Machine-learning estimates, not calculations

When the Ba_Si-F_C associate in 4H-carborundum in P63mc is calculated with ML-HSE06 hybrid DFT (remark: shallow levels aren't counted), the transition level above valence band (+3/+2) is 0.15 eV.
When the Lu_Hf-V_Hf associate in ordered Hf0.5Zr0.5O2 in Pc (long-range-ordered alloy) is calculated with estimated HSE06 hybrid DFT (remark: shallow levels aren't counted), the transition level above valence band (-2/-3) is 1.95 eV.
We ran ML-HSE06 hybrid DFT on W on Hf's site next to W on Hf's site in monoclinic HfO2 in P21/c (remark: shallow levels aren't counted) and found that its transition level above valence band (0/-1) is 4.79 eV.
We ran ML-estimated HSE06 hybrid DFT on the Ag_Zr-Ba_Zr associate in monoclinic zirconium oxide in P21/c (remark: shallow levels aren't counted) and found that its transition level above valence band (-1/-2) is 1.84 eV.
We ran ML-predicted HSE06 hybrid DFT on the Lu_Al-Zr_Al associate in θ-aluminium oxide (remark: shallow levels aren't counted) and found that its transition level above valence band (0/-1) is 5.61 eV.
When a Sc dopant on a Si site paired with the vanadium interstitial in β-trisilicon tetranitride is calculated with estimated HSE06 hybrid DFT (remark: shallow levels aren't counted), the transition level above valence band (+1/0) is 2.86 eV.
When the As_N-Sn_Al associate in aluminium nitride (AlN) is calculated with surrogate HSE06 hybrid DFT (remark: shallow levels aren't counted), the transition level above valence band (+1/-1) is 4.29 eV.
When the Na_Y-S_O associate in cubic yttrium(III) oxide is calculated with ML-predicted HSE06 hybrid DFT (remark: shallow levels aren't counted), the transition level above valence band (+2/0) is 1.84 eV.
When the Re_Si-Sc_Hf associate in hafnium orthosilicate (HfSiO4) in I41/amd is calculated with ML-estimated HSE06 hybrid DFT (remark: shallow levels aren't counted), the transition level above valence band (+2/+1) is 2.56 eV.
When the C_O-Y_Si associate in quartz (silicon dioxide) in P3221 is calculated with ML-HSE06 hybrid DFT (remark: shallow levels aren't counted), the transition level above valence band (0/-1) is 4.68 eV.
When the N_i-Si_i associate in elemental silicon (Si) is calculated with ML-predicted HSE06 hybrid DFT (remark: shallow levels aren't counted), the transition level above valence band (+1/-1) is 1.09 eV.
When the Lu_W-V_Se associate in 2H-tungsten(IV) selenide is calculated with surrogate HSE06 hybrid DFT (remark: shallow levels aren't counted), the transition level above valence band (+1/0) is 0.31 eV.
When the Li_Ti-P_O associate in anatase (titania) is calculated with ML-estimated HSE06 hybrid DFT (remark: shallow levels aren't counted), the transition level above valence band (+4/+2) is 2.19 eV.
We ran estimated HSE06 hybrid DFT on the Ba_C-Pt_C associate in carbon (C) in Fd-3m (remark: shallow levels aren't counted) and found that its transition level above valence band (+2/+1) is 0.65 eV.
When the P_O-W_In associate in indium gallium zinc oxide (InGaZnO4) in P2/m (long-range-ordered alloy) is calculated with surrogate HSE06 hybrid DFT (remark: shallow levels aren't counted), the transition level above valence band (+6/+4) is 0.69 eV.
We ran surrogate HSE06 hybrid DFT on the As_Ge-V_Si associate in zinc-blende Si0.5Ge0.5 (long-range-ordered alloy) (remark: shallow levels aren't counted) and found that its transition level above valence band (+1/0) is 0.02 eV.
We ran ML-predicted HSE06 hybrid DFT on the Cd_Ga-S_O associate in beta-gallia (remark: shallow levels aren't counted) and found that its transition level above valence band (+3/+1) is 1.67 eV.
When the Na_Ce-Nb_Ce associate in cubic cerium(IV) oxide is calculated with ML-estimated HSE06 hybrid DFT (remark: shallow levels aren't counted), the transition level above valence band (+2/+1) is 0.63 eV.
We ran ML-HSE06 hybrid DFT on the Ge_La-W_La associate in A-type lanthanum(III) oxide (remark: shallow levels aren't counted) and found that its transition level above valence band (0/-2) is 4.25 eV.
When the V_Ga-N_i associate in gallium(III) nitride (GaN) is calculated with ML-HSE06 hybrid DFT (remark: shallow levels aren't counted), the transition level above valence band (+1/0) is 1.08 eV.
When As on B's site next to Ti on B's site in cubic BAs in F-43m is calculated with surrogate HSE06 hybrid DFT (remark: shallow levels aren't counted), the transition level above valence band (+2/+1) is 0.63 eV.
When the Ge_In-Co_i associate in bixbyite indium sesquioxide in Ia-3 is calculated with estimated HSE06 hybrid DFT (remark: shallow levels aren't counted), the transition level above valence band (+3/+2) is 1.63 eV.
We ran ML-estimated HSE06 hybrid DFT on the Al_Zr-C_Zr associate in zircon (ZrSiO4) (remark: shallow levels aren't counted) and found that its transition level above valence band (-3/-5) is 6.3 eV.
When the F_O-Ga_O associate in C-type scandium(III) oxide is calculated with surrogate HSE06 hybrid DFT (remark: shallow levels aren't counted), the transition level above valence band (+4/+2) is 2.52 eV.
When the complex formed by Fe in an interstitial position and K replacing Ti in tetragonal strontium titanate in #140 is calculated with ML-HSE06 hybrid DFT (remark: shallow levels aren't counted), the transition level above valence band (+4/+3) is 0.62 eV.
We ran estimated HSE06 hybrid DFT on the Na_Ca-Co_i associate in fluorite calcium difluoride (remark: shallow levels aren't counted) and found that its transition level above valence band (+1/0) is 4.45 eV.
We ran ML-HSE06 hybrid DFT on the Cl_N-H_i associate in c-boron nitride (remark: shallow levels aren't counted) and found that its transition level above valence band (+3/+1) is 1.87 eV.
We ran ML-estimated HSE06 hybrid DFT on the Si_Al-N_i associate in rhombohedral lanthanum aluminum oxide (remark: shallow levels aren't counted) and found that its transition level above valence band (+3/+2) is 1.31 eV.